Estimates for ideal, clean interfaces

Within ML-r2SCAN+rVV10, tetragonal BaTiO3(110)/orthorhombic Ca3AsN(100) is found to have a work of separation per unit area of 0.95 J/m2. Within ML-r2SCAN+rVV10, Fm-3m TiC(100) on P4/nmm BiOF(001) (remark: this method failed a lab check: work of separation) is found to have a work of separation per unit area of 0.69 J/m2.